amorphous In39Zn38Mg23 oxide | ML-r²SCAN+rVV10 (remark: a learned potential made the glass) | ΔE_form -1.90 eV atom⁻¹
Bi8Te9 (R-3m), Bi and Te on each other's sites, charge: 0 | ML-r²SCAN+rVV10 | E_f (close antisite pair) 0.07 eV
amorphous In0.3Ge0.19P0.51 | ML-DFT-r2SCAN (remark: a learned potential made the glass) | static relative permittivity εr 18.0
AlGaAs (Al fraction 0.3125)/AlGaAs (Al fraction 0.0625) heterojunction grown on GaAs(001) | ML-HSE06 + spin-orbit coupling (remark: this method failed a lab check) | ΔEc (second layer relative to the first layer) -0.21 eV